Machine-learning estimates, not calculations

With ML-predicted HSE06, we obtain for Mg on Ga's site next to a vacancy of N in wurtzite GaN a binding energy with the Fermi level at the valence band's top of 1.5 eV.